# Learned estimates of DFT results for materials that may not exist (not simulated directly)

At the ML-r²SCAN+U level, AlVCr2In2O10 (C2/m) shows a shear modulus of 74 GPa.
According to ML-DFT-r2SCAN, SrLa3MgAlO8 (Amm2) has an electronic permittivity by r2SCAN of 4.28.
At the ML-DFT-r2SCAN level, orthorhombic SrSnS₃ (Pnma) (absolute temperature 300 K) shows an isotopically pure lattice thermal conductivity of 2.45 W/(m K).
At the ML-DFT-r2SCAN level, the (111) surface plane of monoclinic Ac₂HgO₄ (C2/m) shows an ionization potential of 5.10 eV.
At the ML-DFT-r2SCAN level, cubic Ca₄Cu₆AgO₄ (Im3̄m) shows a shear modulus of 44.7 GPa.
At the ML-r²SCAN+rVV10 with HSE06 band edges level, an orthorhombic VB(010) contact on hexagonal MoTe₂(0001), coincidence cell 2 (remark: this method failed a lab check) shows an electron barrier of 0.33 eV.
According to ML-r²SCAN+U, monoclinic PtVO₄ (C2/m) has a shear modulus of 56 GPa.
At the ML-DFT-r2SCAN level, the (211) surface plane of tetragonal Ni₉Al₂Si (P4/mmm) shows a work function of 4.70 eV.
According to ML-r²SCAN+rVV10, amorphous Zr46Hf38Al16 oxynitride with 16% N (remark: a learned potential made the glass) has a density of 6.92 g/cm³.
At the ML-r²SCAN+rVV10 level, a film of RuAl(110) on ZnO(101̄0) (wurtzite type) (remark: this method failed a lab check) shows a work of separation of 1.92 J/m².
At the ML-r²SCAN with HSE06 band edges level, Ti₂Ga₃ on an In₂AsP(001) substrate (remark: this method failed a lab check) shows an electron barrier of -0.07 eV.
At the ML-r²SCAN+rVV10 with HSE06 band edges level, P63/mmc Ti2AlC(0001) on P-3m1 CaMg2Sb2(0001), fit 2 (remark: this method failed a lab check) shows an electron barrier of 0.07 eV.